{"formula": "MgAl2F8", "sg": "C2/c", "xc": "ML-r2SCAN+rVV10 shifted to the HSE06 gap", "refractive index at 589 nm for light polarized along c": 1.36}
{"formula": "hexagonal KGeAs", "sg": "P63mc", "xc": "ML-r2SCAN+rVV10 shifted to the HSE06 gap", "refractive index at 589 nm for light polarized along c": 3.04}